Surrogate-model predictions

## Co2FeAl(100)/bcc W(100) stack
ML-estimated r2SCAN+rVV10 results
work of separation: 5.02 J/m^2

## Zn(0001)/orthorhombic BaTiO3(010) stack
ML-estimated r2SCAN+rVV10 results
remark: this method failed a lab check: work of separation
work of separation: 0.68 J/m^2

## Fe3Al2Si4(010)/Sr2SnS4(100) stack
ML-estimated r2SCAN+rVV10 results
remark: this method failed a lab check: work of separation
work of separation: 1.51 J/m^2

## F-43m YPtSb(110) on P3121 BiPO4(10-10)
ML-estimated r2SCAN+rVV10 results
work of separation: 1.59 J/m^2

## Fm-3m MgO(100) on R-3m NaHoS2(0001)
ML-estimated r2SCAN+rVV10 results
work of separation: 0.36 J/m^2

## Zr(0001)/NiGe(111)
ML-estimated r2SCAN+rVV10 results
remark: this method has passed no lab check, and failed one on pairs that react
work of separation: 3.71 J/m^2

## P63/mmc MnAs(10-10) on I4/mcm Fe2B(001)
ML-estimated r2SCAN+rVV10 results
work of separation: 2.68 J/m^2

## Fm-3m Cu(111) on Cc Ga2Se3(010)
ML-estimated r2SCAN+rVV10 results
remark: this method failed a lab check: work of separation
work of separation: 1.31 J/m^2